# Surrogate-model predictions

compound & space group & functional & result \\
\hline
TaMnIrGa & F-43m, #216 & ML-HSE06 hybrid DFT & ε$_{inf}$ 20.2 \\
Ti4MnCdFeHgO12 & P-1 & ML-HSE06 hybrid DFT & ε$_{inf}$ 4.94 \\
Al$_2$GeTe & I-42d, #122 & ML-r2SCAN meta-GGA & r2SCAN-calculated ε$_{inf}$ 10.1 \\
CaTi$_2$O$_2$N$_2$ & R-3m, #166 & ML-HSE06 hybrid DFT & ε$_{inf}$ 7.00 \\
MgGd$_2$O$_4$ & Pnma, #62 & ML-r2SCAN meta-GGA & r2SCAN-calculated ε$_{inf}$ 3.76 \\
As2Te2O9 & Cc & ML-HSE06 hybrid DFT & ε$_{inf}$ 3.81 \\
In$_4$Bi$_2$O$_{15}$ & I4/m, #87 & ML-HSE06 hybrid DFT & ε$_{inf}$ 4.42 \\
SrMg$_2$Al$_2$N$_4$ & Pnna, #52 & ML-r2SCAN meta-GGA & r2SCAN-calculated ε$_{inf}$ 4.77 \\
Ca3CoSb2O9 & P21/c & ML-HSE06 hybrid DFT & ε$_{inf}$ 3.77 \\
SrZnOTe & R3m, #160 & ML-r2SCAN meta-GGA & ε$_{inf}$ 5.40 \\
K$_2$MgF$_4$ & Pnma, #62 & ML-r2SCAN meta-GGA & ε$_{inf}$ 1.86 \\
Cu2ZnGeS4 & I-42m & ML-r2SCANh & ε$_{inf}$ 7.03 \\
SrLaAuSe$_2$S & Cmcm, #63 & ML-r2SCAN and r2SCAN+rVV10 & ε$_{inf}$ 7.16 \\
Zn2TaVO6 & P21/c & ML-HSE06 hybrid DFT & ε$_{inf}$ 4.82 \\
Sr$_2$CaAs$_2$ & Ibam, #72 & ML-r2SCAN and r2SCAN+rVV10 & ε$_{inf}$ 7.24 \\
Mg$_2$CuP$_2$RhO$_9$ & C2/c, #15 & ML-r2SCAN meta-GGA & ε$_{inf}$ 3.80 \\
BaMoO$_4$ & I4$_1$/a, #88 & ML-HSE06, on the structure from r2SCAN & electronic contribution to the relative permittivity at the HSE06 level 3.25 \\
AcOCl & P4/nmm, #129 & ML-r2SCAN meta-GGA & r2SCAN-calculated ε$_{inf}$ 3.81 \\
Cs4CdCl6 & R-3c & ML-r2SCAN and r2SCAN+rVV10 & ε$_{inf}$ 2.68 \\
WN$_2$ & P6$_3$/mmc, #194 & ML-r2SCAN meta-GGA & ε$_{inf}$ 13.9 \\
CuMg$_{30}$CrO$_{32}$ & P4/mmm, #123 & ML-HSE06 hybrid DFT & ε$_{inf}$ 3.10 \\
Ra$_2$Cr$_2$Ti$_4$O$_{13}$ & C2/m, #12 & ML-HSE06 hybrid DFT & ε$_{inf}$ 4.51 \\
FeGe$_6$N$_8$ & Imm2, #44 & ML-HSE06 hybrid DFT & ε$_{inf}$ 5.26 \\
CaNbSi$_4$O$_{11}$ & Pna2$_1$, #33 & ML-r2SCAN+U and HSE06 & ε$_{inf}$ 2.64 \\
CdAgVO$_4$ & Imma, #74 & ML-HSE06 hybrid DFT & ε$_{inf}$ 4.43 \\
CaCu2SnSe4 & P3 & ML-HSE06 hybrid DFT & ε$_{inf}$ 7.72 \\
SrTiF6 & R-3m & ML-HSE06 hybrid DFT & ε$_{inf}$ 2.41 \\
Be$_{12}$Sb$_4$O$_{21}$ & Imm2, #44 & ML-HSE06, on the structure from r2SCAN & electronic contribution to the relative permittivity at the HSE06 level 3.41 \\
triclinic Mg$_2$B$_2$O$_5$ & - & ML-HSE06 hybrid DFT & ε$_{inf}$ 2.62 \\
Sr2ScAlO5 & I41md & ML-r2SCAN meta-GGA & r2SCAN-calculated ε$_{inf}$ 3.63 \\
Ru$_2$SF$_4$ & R-3m, #166 & ML-HSE06 hybrid DFT & ε$_{inf}$ 5.57 \\
Ac2Sm6Ga3RuO24 & P21/c & ML-r2SCAN meta-GGA & ε$_{inf}$ 5.84 \\